Surrogate-model predictions

Crystal; Method; Remark; Work of separation [J/m²]
Fm-3m ThP(100) on Im-3m Ta(100); ML-r2SCAN+rVV10; -; 2.58
cubic trivanadium silicide (111) covered by tetragonal tungsten disilicide (101); ML-r2SCAN+rVV10; -; 4.3
P63/mmc Be(0001) on P-3m1 La2O3(01-11); ML-r2SCAN+rVV10; this method failed a lab check: work of separation; 1.39
monoclinic Cu₆Sn₅(001) covered by monoclinic hafnium tritelluride (001); ML-r2SCAN+rVV10; -; 0.83